Calculated results with some random noise added

approximate hybrid DFT (HSE06) run on monoclinic HfO2 (space group P21/c), Ba on Hf's site next to Zr on Hf's site (remark: the host may rearrange around Ba_Hf–Zr_Hf(+1); a lower state of Ba_Hf–Zr_Hf(+1) may be missing; the host may rearrange around Ba_Hf–Zr_Hf(0)) finished: (+/0) charge transition level above the VBM = 1.14 eV
approximate hybrid DFT (HSE06) run on α-aluminum(III) oxide, Ti_Al-La_Al finished: (2+/+) charge transition level above the VBM = 0.82 eV